Estimated by a model fitted to DFT

Calculations on the barium telluride (100) (Fm-3m)/neodymium oxysulfide (0001) (P-3m1) interface with ML-predicted r²SCAN+rVV10 yield a work of separation of 0.5 J m⁻².
Calculations on the titanium(III) oxide (11-20) (R-3c)/scandium monogermanide (010) (Cmcm) interface with ML-predicted r²SCAN+rVV10 yield a work of separation of 1.5 J m⁻².
With ML-predicted r²SCAN+rVV10, we obtain for the titanium trialuminide (112) (I4/mmm)/cesium bromide (110) (Pm-3m) interface (remark: this method failed a lab check: work of separation) a work of separation of 0.4 J m⁻².
With ML-predicted r²SCAN+rVV10, we obtain for the sodium selenide (111) (Fm-3m)/lanthanum oxyselenide (0001) (P-3m1) interface a work of separation of 0.4 J m⁻².
Calculations on P6/mmm LaGa2(10-11) on P-3m1 TiTe2(0001) with ML-predicted r²SCAN+rVV10 yield a work of separation of 0.9 J m⁻².
With ML-predicted r²SCAN+rVV10, we obtain for the SRO(010) (Pnma)/lithium fluoride (100) (Fm-3m) interface (remark: this method failed a lab check: work of separation) a work of separation of 1.2 J m⁻².
With ML-predicted r²SCAN+rVV10, we obtain for the nickel monoaluminide (110) (Pm-3m)/Mo3Al2C(110) (P4_132) interface a work of separation of 3.4 J m⁻².
With ML-predicted r²SCAN+rVV10, we obtain for P63/mmc RhTe(10-10) on Fm-3m Pt(100) a work of separation of 2.4 J m⁻².
Calculations on the Nb3Pt(110) (Pm-3n)/Fe3Al2Si4(010) (Cmcm) interface with ML-predicted r²SCAN+rVV10 yield a work of separation of 4.2 J m⁻².
Calculations on the Co2MnGa(100) (Fm-3m)/rhenium(10-10) (P6_3/mmc) interface with ML-predicted r²SCAN+rVV10 yield a work of separation of 5.4 J m⁻².
Calculations on the HfMo2(100) (Fd-3m)/Cu2ZnSiTe4(001) (I-42m) interface with ML-predicted r²SCAN+rVV10 (remark: this method failed a lab check: work of separation) yield a work of separation of 2.7 J m⁻².
With ML-predicted r²SCAN+rVV10, we obtain for the actinium(110) (Fm-3m)/lanthanum oxyfluoride (001) (P4/nmm) interface (remark: this method failed a lab check: work of separation) a work of separation of 0.9 J m⁻².
Calculations on the zirconium digermanide (001) (Cmcm)/NdCd(110) (Pm-3m) interface with ML-predicted r²SCAN+rVV10 yield a work of separation of 2.1 J m⁻².
With ML-predicted r²SCAN+rVV10, we obtain for Sb(0001) on MoSi-ended Mo3Si(001) (A15 structure) (remark: this method has passed no lab check, and failed one on pairs that react) a work of separation of 1.5 J m⁻².
With ML-predicted r²SCAN+rVV10, we obtain for the TbZn(100) (Pm-3m)/iron rhodium (111) (Pm-3m) interface a work of separation of 3.9 J m⁻².
With ML-predicted r²SCAN+rVV10, we obtain for a nickel(111)/β-NaFeO2-structured magnesium silicon nitride (100) stack (remark: this method failed its lab check) a work of separation of 2.4 J m⁻².
With ML-predicted r²SCAN+rVV10, we obtain for the Mg2NF(001) (I4_1/amd)/tin dioxide (110) (P4_2/mnm) interface a work of separation of 1.4 J m⁻².
Calculations on the palladium(111) (Fm-3m)/barium hexafluorogermanate (10-10) (R-3m) interface with ML-predicted r²SCAN+rVV10 (remark: this method failed a lab check: work of separation) yield a work of separation of 0.3 J m⁻².
With ML-predicted r²SCAN+rVV10, we obtain for the erbium(0001) (P6_3/mmc)/titanium disilicide (001) (Fddd) interface a work of separation of 3.1 J m⁻².
With ML-predicted r²SCAN+rVV10, we obtain for the nickel nitride (0001) (P6_322)/Zr5Te4(110) (I4/m) interface a work of separation of 2.3 J m⁻².
With ML-predicted r²SCAN+rVV10, we obtain for Ta(110) on Ta2B(101) (CuAl2 structure) (remark: this method has passed no lab check, and failed one on pairs that react) a work of separation of 4.8 J m⁻².
Calculations on the tungsten carbide (10-11) (P-6m2)/lead sulfide (111) (Fm-3m) interface with ML-predicted r²SCAN+rVV10 (remark: this method failed a lab check: work of separation) yield a work of separation of 1.9 J m⁻².
With ML-predicted r²SCAN+rVV10, we obtain for the Ir2Si(010) (Pnma)/gallium nitride (110) (F-43m) interface (remark: this method failed a lab check: work of separation) a work of separation of 2.9 J m⁻².
Calculations on the nickel monoboride (111) (Cmcm)/strontium orthotitanate (001) (I4/mmm) interface with ML-predicted r²SCAN+rVV10 (remark: this method failed a lab check: work of separation) yield a work of separation of 1.5 J m⁻².
With ML-predicted r²SCAN+rVV10, we obtain for the chromium(110) (Im-3m)/TaNi2(112) (I4/mmm) interface a work of separation of 4.5 J m⁻².
With ML-predicted r²SCAN+rVV10, we obtain for I4/mcm Ir3Si(101) on P42/mmc PtS(112) (remark: this method failed a lab check: work of separation) a work of separation of 2.7 J m⁻².
Calculations on the barium hydride chloride (001) (P4/nmm)/magnesium oxide (100) (Fm-3m) interface with ML-predicted r²SCAN+rVV10 yield a work of separation of 0.3 J m⁻².
Calculations on P63/mmc La(0001) on F-43m GaN(110) with ML-predicted r²SCAN+rVV10 (remark: this method failed a lab check: work of separation) yield a work of separation of 2.6 J m⁻².
Calculations on the niobium(110) (Im-3m)/zirconium disilicide (021) (Cmcm) interface with ML-predicted r²SCAN+rVV10 yield a work of separation of 3.6 J m⁻².
With ML-predicted r²SCAN+rVV10, we obtain for the LiGa(111) (Fd-3m)/VIr3(100) (Pm-3m) interface a work of separation of 3.4 J m⁻².
Calculations on the iridium oxide (110) (P4_2/mnm)/ScPt3(100) (Pm-3m) interface with ML-predicted r²SCAN+rVV10 yield a work of separation of 3.5 J m⁻².
With ML-predicted r²SCAN+rVV10, we obtain for K(110) on LaOCl(001) (matlockite structure) (remark: this method failed a lab check: a work of adhesion's change between two substrates) a work of separation of 0.3 J m⁻².